Estimates, from a fitted model

Columns: ML-estimated highest zone-centre phonon frequency [cm⁻¹]; ML-estimated compression modulus [GPa]; ML-estimated thermal conductivity [W/(m K)]; ML-estimated polycrystalline Young's modulus [GPa]; ML-estimated volume per atom V₀ [Å³/atom]
GaNaS2: 386 36.0 3.50 39.3 22.3
Sb0.94Pd0.06: 159 52 12.2 62 28.6
FNZr: 678 167 6.5 218 12.38
Ba2CaO8SeSr2: 713 93 1.21 120 15.60
Au3Cl22Cr3: 477 11.2 1.12 14.3 26.5
BeAl1.9917Cr0.005Zn0.0017Fe0.0016O4: 898 244 29.3 397 8.14
Ba2Br5Tl: 129 20.9 0.51 27.0 34.6
Sr2FeH6: 1742 53 3.04 90 11.38